Estimates, from a fitted model

Columns: ML-estimated melting point [K]; ML-estimated volume per atom [Å^3]; ML-estimated formation enthalpy [eV/atom]; ML-estimated thermal conductivity [W/(cm K)]; ML-estimated bulk modulus [GPa]
S2Br6O 290 31 -0.30 0.0090 8
NaAg 630 23 0.01 1.00 26
KFeBr4 (P21/c) 610 33 -1.16 0.0112 12
Al8Ir3 1800 15.0 -0.74 0.103 160
Tl7Cu36Te22 1000 21 -0.17 0.0138 46
Ce5Al3 1100 28 -0.39 0.0294 42
Rb0.99K0.01Br 950 41 -2.03 0.0239 14
Cr(AsF6)2 440 14.0 -2.36 0.0148 16